Surrogate-model predictions

Q: What does estimated HSE06 give for Zr on Hf's site next to interstitial Cu in HfO2 in Pca21?
A: The complex binding energy (energy released on pairing) for Zr_Hf^0 + Cu_i^- -> (Zr_Hf–Cu_i)^- is 0.22 eV.

Task: estimate the estimated HSE06 result for a pair made of substitutional boron on the gallium site and substitutional tungsten on the gallium site in wurtzite gallium nitride.
Answer: complex binding energy (energy released on pairing) for neutral pair from neutral constituents 0.27 eV